Estimates, from a fitted model

compound | ML-estimated lattice constant a [nm]
KMoS2O8 (P-3, no. 147): 0.605
La21Ni8Sn7C12 (Fm-3m): 0.94
AgFe (Fm-3m, no. 225): 0.359
Y8FeSe3 (P63mc): 0.92
Mo15Cs2Se19 (R-3c, no. 167): 1.04
NaBi2 (Fd-3m): 0.87
CaFe2As1.52P0.48 (I4/mmm): 0.388
Ir2CeO2 (I4/mmm, no. 139): 0.414
Zn2Ta (I4/mmm, no. 139): 0.458
O0.8N0.2 (P63/mmc, no. 194): 0.613
Cd3Cu2GeP4 (P-3m1): 0.522
RhYAs (F-43m, no. 216): 0.624
PtMn2Se (P4/mmm, no. 123): 0.382
IrCrNdO6 (P-31c, no. 163): 0.556
LuTaGe (P4/nmm): 0.397
Pd4AgGd (F-43m, no. 216): 0.620